Rough figures, taken from calculations and perturbed at random

Calculations on interstitially diffusing Fe with charge 0 in Y2O3 (Ia-3) (bixbyite, unpaired electrons: 2) with approximate r2SCAN yield a hopping barrier for long-range diffusion (in all three dimensions) of 0.2 eV.
With approximate HSE06, we obtain for a single F atom replacing O and substitutional W on the Hf site on neighbouring sites in Hf0.5Zr0.5O2 in hafnia's polar orthorhombic form, with Hf and Zr in alternate (001) planes a transition level above valence band (+2/+1) of 3.49 eV.
Calculations on an interstitial H atom adjacent to substitutional Li on the Zn site in zinc-blende ZnSe with approximate HSE06 yield a location of ε(0/-2) above the valence band edge of 2.29 eV.
With approximate HSE06, we obtain for a nearest-neighbor pair of hafnium at a lanthanum site and germanium replacing a lanthanum atom in hexagonal La2O3 (remark: the host may rearrange around Ge_La–Hf_La(-2)) a binding energy (positive if they attract) (Ge_La(-3) + Hf_La(+1) → Ge_La–Hf_La(-2)) of 0.92 eV.